According to ML-r2SCAN, Te2 Ti1 Zr4 (space group Cmcm) has a luminous transmittance of a 10 nm thick film of 24 %.
At the ML-r2SCAN level, Ga1 La5 (space group C2/m) shows a luminous transmittance of a 10 nm thick film of 18 %.
According to ML-r2SCAN, Pt2 Rh1 Sc1 Ta2 Zn1 (space group P4/nmm) has a luminous transmittance of a 10 nm thick film of 20 %.
According to ML-r2SCAN, Al6 In1 Sr2 (space group R3m) has a luminous transmittance of a 10 nm thick film of 15 %.
At the ML-r2SCAN level, Sc3CoAl (space group C2/m) shows a luminous transmittance of a 10 nm thick film of 24 %.
At the ML-r2SCAN level, Ca1 Ge1 La2 (space group P4/mmm) shows a luminous transmittance of a 10 nm thick film of 30 %.
At the ML-r2SCAN level, Al1 Cu3 Y2 Zn4 (space group P-4m2) shows a luminous transmittance of a 10 nm thick film of 48 %.
According to ML-r2SCAN+rVV10, La1 Na1 Sc1 Te6 Y2 (space group R3m) has a luminous transmittance of a 10 nm thick film of 61 %.
According to ML-r2SCAN, AsIr4C12N (space group I4/mmm) has a luminous transmittance of a 10 nm thick film of 51 %.
According to ML-r2SCAN+rVV10, Bi5 Pb1 Y3 (space group P63/mcm) has a luminous transmittance of a 10 nm thick film of 18 %.
According to ML-r2SCAN, B4 Pt5 Sc2 (space group Fmmm) has a luminous transmittance of a 10 nm thick film of 27 %.
According to ML-r2SCAN, Y2Cu4Ga3Sn (space group Cmm2) has a luminous transmittance of a 10 nm thick film of 33 %.
According to ML-r2SCAN, Pd1 Pt1 Ta1 Ti1 (space group P4mm) has a luminous transmittance of a 10 nm thick film of 19 %.
At the ML-r2SCAN level, Al1 Au9 Rh1 Sc4 (space group I-4m2) shows a luminous transmittance of a 10 nm thick film of 26 %.
According to ML-r2SCAN, Ga1 W2 Zn1 (space group Fm-3m) has a luminous transmittance of a 10 nm thick film of 23 %.
According to ML-r2SCAN, Mn5VS8 (space group F-43m) has a luminous transmittance of a 10 nm thick film of 54 %.